Approximate values: calculated results with some random noise added.

The energy with respect to the main interfacial site when replacing Si in the silicon interior obtained with approximate HSE06 for Al in place of Ge or Si at the interface of Ge on Si(110) (1.59×10¹⁴ per cm²) is 0.62 eV.
The approximate r2SCAN energy difference ΔE (Ge site in the bulk-like region of Si0.5Ge0.5 minus main interfacial site) for As_Ge or As_Si at the Si0.5Ge0.5/Si(111) interface (1.95×10¹⁴ cm⁻²) (remark: the alloy is an ordered stand-in) is 0.1 eV.
Entry for the Ge/Si(110) heterostructure with an interfacial Ge or Si atom replaced by Pb (1.59×10¹⁴ cm⁻²): approximate r2SCAN energy with respect to the main interfacial site when replacing Si in the silicon interior = 0.00 eV.
Within approximate r2SCAN, the relative energy when substituting for Ge in the first Ge atomic layer (main interface site = 0) for the Ge/Si(110) heterostructure with an interfacial Ge or Si atom replaced by Ga (1.59×10¹⁴ cm⁻²) comes to 0.08 eV.
At the approximate r2SCAN level, the energy of an interstitial in AlAs away from the interface, relative to the main interface site for Cl_i at the AlAs/GaAs(001) heterointerface (1.56×10¹⁴ cm⁻²) is about 0.02 eV.
The approximate HSE06 number for the energy difference ΔE (Ga site in the bulk-like region of GaAs minus main interfacial site) of Be replacing Al or Ga at the interface of AlAs grown on GaAs(001) (1.56×10¹⁴ cm⁻²) is about -0.04 eV.
Here the energy of an interstitial in Si0.5Ge0.5 away from the interface, relative to the main interface site for an interstitial H atom at the Si0.5Ge0.5-on-Si(001) interface (1.69×10¹⁴ cm⁻²) (remark: the alloy is an ordered stand-in) is given by approximate HSE06 as about 0.14 eV.
The approximate HSE06 value of the total energy with the impurity replacing Sb in the first atomic layer of GaSb minus that with it at the main interface site for the S-on-Sb substitutional defect at the interface of InAs on (001)-oriented GaSb (1.33×10¹⁴ cm⁻²) is about -0.03 eV.
In the case of B in place of Al or Ga at the interface of Al0.5Ga0.5As on GaAs(001) (1.56×10¹⁴ per cm²), the total energy with the impurity replacing Al in the first atomic layer of Al0.5Ga0.5As minus that with it at the main interface site from approximate r2SCAN is about 0.0 eV.
